Provenance: each value below was estimated by a machine-learned model emulating the named method, and none was calculated or measured. Some random noise has been added.

As for Cu at an interstitial site located at the Ge(001)/TiB2 boundary (remark: an idealized interface), the segregation energy with estimated r2SCAN comes out at -1.8 eV.
In estimated HSE06, the neutral binding energy (referenced to the two isolated neutral defects, positive if pairing is favoured) associated with the nearest-neighbour pair of the N_O substitutional defect and the F interstitial in litharge-type SnO is 1.1 eV.
With the estimated HSE06 functional, the vacancy-dopant cluster binding energy (amount by which the neutral cluster lies below all its isolated neutral parts) for the dopant-decorated vacancy SiTeV in Ge (Fd-3m) works out to about 2.3 eV.
If you need the binding energy (drop in energy from two distant neutral defects to one neutral pair) for substitutional Ru paired with the Al-on-Si substitution at nearest-neighbour distance in silicon, estimated HSE06 gives about 0.2 eV.
For an extra Cu atom between lattice sites at the interface that Si(110) forms with LaGe (remark: an idealized interface), the best-site segregation energy at the estimated r2SCAN level of theory is about -1.4 eV.
For the interface between In(101) and rock salt-type HfC(001) containing O at 1 monolayer coverage (remark: not checked against measurements), estimated r2SCAN gives the relaxed adhesion energy (work per area to split the interface, minimized over which surface keeps the impurity) as 2.2 J/m².
If you need the interface segregation energy (lowest-energy interface site minus semiconductor bulk site) for a single Zr interstitial at an interface site in the Mo3Si (A15)/Ge(110) stack (remark: an idealized interface), estimated r2SCAN gives -3.07 eV.
Estimated work of separation (relaxed separated slabs minus the joined interface, per unit area, with the impurity on its preferred side) for a film of K(110) on YB6(111) (calcium hexaboride structure) with 6.2e14 atoms/cm² of F at the interface (remark: not checked against measurements) (estimated r2SCAN): 0.5 J/m2.
The dopant segregation energy (positive if the dopant prefers the semiconductor interior to every interface site) obtained with estimated r2SCAN for the amorphous La0.8Si0.2O1.6/Si(001) heterointerface hosting substitutional In (remark: an idealized interface; a learned potential made the glass) is about -0.24 eV.
With estimated HSE06, the neutral-pair binding energy for SnO2 (P42/mnm) containing Sc at an interstitial site and a single C interstitial as nearest neighbours is about 1.76 eV.
The short answer is that the estimated r2SCAN dopant segregation energy (best interface site relative to the semiconductor interior, negative if the interface is preferred) for the As_Si substitutional defect at the Si(001) face beneath a layer of amorphous Lu0.8Ti0.2O1.6 (remark: an idealized interface; a learned potential made the glass) is -0.4 eV.
The estimated r2SCAN+rVV10 relaxed separation energy per unit area for the Ag(111)/Ta-ended tungsten carbide-type TaN(10-12) interface with Mn at 1/4 monolayer coverage (remark: this method has passed no lab check, and failed one on pairs that react) is about 2.7 J/m2.
Entry for Pd(111) on In2O3(11-20) (corundum structure) with 6.5e14 atoms/cm² of F trapped beneath the film (remark: not checked against measurements): estimated r2SCAN work of separation = 1.3 J/m².
Property: dopant segregation energy; system: one Ti atom in an interstitial position where Ta2Co (relaxed from COD 1524529) meets Si(001) (remark: an idealized interface); estimated r2SCAN value: about -2.0 eV.
Estimated HSE06 puts the pair stabilization energy (energy saved by combining two neutral defects into a neutral complex) for the 1NN complex of an extra Ta atom between lattice sites with Be occupying one Ge site in rutile GeO2 at 7.09 eV.
Within estimated HSE06, the binding energy (neutral pair relative to its separate neutral parts, positive if bound) for a complex of C at an interstitial site and substitutional B on the Mg site at nearest-neighbour separation in rock-salt MgO comes to 5.4 eV.
